Output of a DFT surrogate (not first-principles results)

At the ML-DFT-r2SCAN level, a (211)-oriented Gd4Ge3O12 surface (I-43d, #220) shows an E_vac − E_VBM of 5.86 eV. According to ML-HSE06 on a learned potential's paths, O vacancy (Vac_O) diffusion in ordered Sc2Mo1.5W0.5O7 (Fd-3m, #227) (ion charge: -2, path: the easiest) has a migration barrier of 0.70 eV. According to ML-r²SCAN+rVV10, melt-quenched amorphous Ba0.38Si0.32Al0.3O1.47 (remark: a learned potential made the glass) has a density of 3.91 g/cm3. At the ML-DFT-r2SCAN level, MgSO4 (Cmcm, #63) shows a CBM effective mass of 0.50 m_0. At the ML-DFT-r2SCAN level, LaGe on ZnO(0001) shows a γ_int of -4.03 J/m2. At the ML-r²SCAN+rVV10 level, KNa2Mg3P3 (P-1, #2) shows a bulk modulus B0 of 39.3 GPa. At the ML-r²SCAN+U level, a neutral O vacancy defect in BaV3O8 (P21/m, #11) (O-rich) shows an E_form of 2.71 eV. According to ML-DFT-r2SCAN, Li4Ca3O5 (R-3m) has a high-frequency dielectric constant ε∞ (r2SCAN) of 3.22. At the ML-r²SCAN+rVV10 with HSE06 band edges level, the Fm-3m RbF(100)/Pnma Cs2S(100) interface shows a VBM of RbF relative to Cs2S of -4.11 eV. According to ML-r²SCAN+rVV10, melt-quenched amorphous HfZrMgOxNy (Hf:Zr:Mg = 56:27:17, O:N = 33:67) (remark: a learned potential made the glass) has an E-modulus of 154 GPa. According to an ML model of the study of adsorption in HSE06 (starting from r²SCAN's structures), a (010)-oriented Rh3B surface (Pnma, #62) has a hybrid-DFT (HSE06) adsorption energy for *F of -0.47 eV. According to ML-DFT-r2SCAN, Sr2Pt4AuSi3 (P-4m2, #115) has a bulk modulus B0 of 125 GPa.